Values estimated by a neural network for materials that may not exist

With ML-DD-RSH-CAM, we obtain for the point defect N_S in Ga2Cu2TeS3 (C2) (remark: further charges may be stable) a transition level above valence band (0/-1) of 0.6 eV.
With ML-r2SCAN with HSE06 band edges, we obtain for the point defect N_Fe in Fe17O21N3 (P1) (remark: further charges may be stable) a transition level above valence band (0/-1) of 1.7 eV.